Calculated results with some random noise added

## HfO2 [Pca21], substitutional N on the O sublattice next to Ta on the Hf site
approximate HSE06 results
remark: some electrons of N_O–Ta_Hf(-3) may be the host's own; some electrons of N_O–Ta_Hf(-4) may be the host's own
-3/-4 transition level relative to the CBM (downward): 0.72 eV